InN–InGaN (In content 18.75%) heterointerface grown on GaN(10−10) by ML-HSE06 + spin-orbit coupling (remark: this method failed a lab check) → valence-band offset (InN minus In0.1875Ga0.8125N) 0.56 eV
film of MgB7(001) [Imma] on GaGeTe(0001) [R-3m] by ML-r²SCAN+rVV10 with HSE06 band edges → valence-band offset (MgB7 minus GaGeTe) -0.79 eV
amorphous Ge30As9S32Se29 by ML-r2SCAN (remark: a learned potential made the glass) → static dielectric constant ε0 8.7
crystalline Hf3YC4/a-HfSiO4 interface by ML-r2SCAN (remark: a learned potential made the glass; this method failed a lab check) → effective workfunction Φ_eff 3.93 eV
amorphous 44.4HfO2–33.3ZrO2–11.1Al2O3–11.1SiO2 (mol%) by ML-r²SCAN with HSE06's shift (remark: a learned potential made the glass; this method failed a lab check) → predicted Tauc band gap 5.42 eV
ordered Mg0.25Hg0.75Se (P-43m), silver in an interstitial position by an ML model of the study of a defect (r²SCAN+rVV10, against HSE06's band edges) (remark: further charges may be stable) → E_form (mid-gap Fermi level, growth conditions favoring the defect) 0.07 eV
amorphous Ge32Sb23Te45 by ML-r²SCAN+rVV10 (remark: a learned potential made the glass) → dens. 5.69 g/cm³
amorphous 89SiO2–11WO3 (mol%) by ML-r²SCAN with HSE06's shift (remark: a learned potential made the glass; this method failed a lab check) → predicted Tauc band gap 5.17 eV
Ag2Al2Se3S (C2), selenium-on-sulfur antisite, defect formation energy minimized over growth conditions by ML-r²SCAN with HSE06 band edges (remark: further charges may be stable) → formation energy with the Fermi level at midgap -0.06 eV
C5H4O4N2 (P21) by ML-r²SCAN and r²SCAN+rVV10 → high-frequency dielectric constant ε∞ 3.04
InCoS3 (C2/m), sulfur monovacancy by ML-DD-RSH-CAM (remark: further charges may be stable) → (-/0) defect level above the top of the valence band 1.23 eV
TaB2(0001) [P6/mmm]/BaTe(100) [Fm-3m] by ML-r²SCAN+rVV10 (remark: this method failed a lab check) → work of separation 1.35 J m-2
Zn2TiO4 (P61) by ML-r²SCAN0 → static dielectric constant ε0 8.2
Rb3Na3Li6Be2O8 (P1), at 300 K by ML-r2SCAN → κ_lat without phonon-isotope scattering 1.60 W/m-K
AuCu/N-terminated diamond(111) contact by ML-r²SCAN with HSE06 band edges (remark: this method failed a lab check) → n-type barrier height 0.69 eV
AcMoO4 (I41/a) by ML-r²SCAN+U → predicted band gap 1.31 eV